Mg3Rh2Zn4 (C2/m) / ML-r²SCAN / imaginary dielectric function ε_2 (interband only) at 0.75 eV 41.9
Zr6NbRh2 (C2/m) / ML-r²SCAN / imaginary dielectric function ε_2 (interband only) at 0.75 eV 69
Yb15InSn9BPt4 (C2/c) / ML-r²SCAN / imaginary dielectric function ε_2 (interband only) at 0.75 eV 41.8
AgW2In2 (Pbam) / ML-r²SCAN / imaginary dielectric function ε_2 (interband only) at 0.75 eV 28.6
V4TaAl3 (Pmmm) / ML-r²SCAN / imaginary dielectric function ε_2 (interband only) at 0.75 eV 42.0
ScZr9Al2 (P4/mmm) / ML-r²SCAN / imaginary dielectric function ε_2 (interband only) at 0.75 eV 71
Ni6AlSi (I-42m) / ML-r²SCAN / imaginary dielectric function ε_2 (interband only) at 0.75 eV 55
La9Bi5As3 (Pnma) / ML-r2SCAN+rVV10 / imaginary dielectric function ε_2 (interband only) at 0.75 eV 9.2
MgIn6Se8 (Fm-3m) / ML-r²SCAN / imaginary dielectric function ε_2 (interband only) at 0.75 eV 5.7
Ga2NiAg14Ir7Pd4 (Pnc2) / ML-r²SCAN / imaginary dielectric function ε_2 (interband only) at 0.75 eV 62
Ca4IrSn12 (Im-3m) / ML-r²SCAN / imaginary dielectric function ε_2 (interband only) at 0.75 eV 94
La2RuIrIn4 (Amm2) / ML-r²SCAN / imaginary dielectric function ε_2 (interband only) at 0.75 eV 29.7
Heusler ZrCo2Al / ML-r²SCAN / imaginary dielectric function ε_2 (interband only) at 0.75 eV 14.3
YbPtPb (P63mc) / ML-r²SCAN / imaginary dielectric function ε_2 (interband only) at 0.75 eV 45.4
MnMgTi2 (P4/mmm) / ML-r²SCAN / imaginary dielectric function ε_2 (interband only) at 0.75 eV 32.2
YTa2Ni3 (Cmmm) / ML-r²SCAN / imaginary dielectric function ε_2 (interband only) at 0.75 eV 51.0
Mg2HfAg (P4/mmm) / ML-r²SCAN / imaginary dielectric function ε_2 (interband only) at 0.75 eV 43.7
SrRu2SbP (I4mm) / ML-r²SCAN / imaginary dielectric function ε_2 (interband only) at 0.75 eV 14.8
Y2WIr9 (P4/mmm) / ML-r²SCAN / imaginary dielectric function ε_2 (interband only) at 0.75 eV 54
Hf3MnGe3 (C2/m) / ML-r²SCAN / imaginary dielectric function ε_2 (interband only) at 0.75 eV 42.2
Zr2Nb3Fe (R-3m) / ML-r²SCAN / imaginary dielectric function ε_2 (interband only) at 0.75 eV 66
gamma-Pt2Zn11 / ML-r²SCAN / imaginary dielectric function ε_2 (interband only) at 0.75 eV 20.6
BaScIrO6 (P312) / ML-r²SCAN / imaginary dielectric function ε_2 (interband only) at 0.75 eV 1.11
Mn3Pd4Sn (I4/mmm) / ML-r²SCAN / imaginary dielectric function ε_2 (interband only) at 0.75 eV 42.8